formula, symmetry, system, functional, remark, result
cubic Pd₃Sn(111) deposited on monoclinic ZrS₃(001), -, -, ML-r2SCAN+rVV10, this method failed a lab check, work of separation 0.89 J/m^2
Sb solute in Rh at 450 K, -, -, ML-DFT (r2SCAN), -, segregation free energy at grain boundaries (ΔF_seg) -0.70 eV
Al₀.₀₆₂₅Ga₀.₉₃₇₅As₀.₄₃₇₅Sb₀.₅₆₂₅/Ga₀.₆₈₇₅In₀.₃₁₂₅Sb on GaSb(001), -, -, ML-HSE06 + spin-orbit coupling, this method failed a lab check, CBM of In₀.₃₁₂₅Ga₀.₆₈₇₅Sb relative to Al₀.₀₆₂₅Ga₀.₉₃₇₅As₀.₄₃₇₅Sb₀.₅₆₂₅ 0.24 eV
CaCd15Be16Te32, I-4m2, (111) surface, ML-DFT (r2SCAN), -, E_surf 0.38 J/m^2
"cobalt-zirconium-carbon metallic glass (59 at.% Co, 35 at.% Zr and 6 at.% C)", -, -, ML-DFT (r2SCAN), a learned potential made the glass, dens. 7.75 g/cc
CsIO₃ (caesium iodate), Pmn2₁, "(120) surface plane, from the bulk band edges", ML-hybrid DFT (HSE06), -, valence band maximum below the vacuum level 6.53 eV
body-centered cubic columbium, -, dilute Ca dopant, ML-DFT (r2SCAN), -, dissolution energy from the elemental solute 2.32 eV
cubic LaZn(111) deposited on PuBr3-type DyCl₃(001), -, -, ML-r2SCAN+rVV10, this method failed a lab check, work of separation 0.61 J/m^2
crystalline OsAlN2 on amorphous SiO2, -, -, ML-DFT (r2SCAN), a learned potential made the glass, W_sep (unrelaxed) 1.28 J/m^2
Ge₂O₃, Pnma, -, ML-r2SCAN+U, -, conduction-band effective mass 0.87 m_e
KLaTh₂Te₄, R3̄m, (011̄5) surface plane, ML-DFT (PBEsol), -, work function Φ 2.80 eV
In0.3125Ga0.6875As/Al0.5625Ga0.4375As on Ge(110), -, -, ML-HSE06 + spin-orbit coupling, this method failed a lab check, CBM of Al₀.₅₆₂₅Ga₀.₄₃₇₅As relative to In₀.₃₁₂₅Ga₀.₆₈₇₅As 0.56 eV